Surrogate-model predictions

Task: estimate the ML-estimated r2SCAN+rVV10 result for cubic TmMg(100) on top of cubic TiN(100).
Answer: work of separation 2.1 J/m²

Q: What does ML-estimated r2SCAN+rVV10 give for tetragonal Ta3B2(110) on top of orthorhombic FeAl3Si2(110)?
A: The work of separation is 3.97 J/m².

Q: What does ML-estimated r2SCAN+rVV10 give for tetragonal Pt2Si(101) on top of hexagonal HfB2(10-11)?
A: The work of separation is 3.08 J/m².

Q: What does ML-estimated r2SCAN+rVV10 give for B2 LiTl(100) on top of cubic GaAs(110) (remark: this method failed a lab check: work of separation)?
A: The work of separation is 1.2 J/m².